Machine-learning estimates, not calculations

* Pbcn BiVO4(010) on Pm-3m LaAlO3(110): ML-estimated r2SCAN+rVV10 separation work 1.59 J m⁻²
* I4/mcm Ta5Ge3(101) on I4/mcm Ba3SiO5(110): ML-estimated r2SCAN+rVV10 (remark: this method failed a lab check: work of separation) separation work 2.34 J m⁻²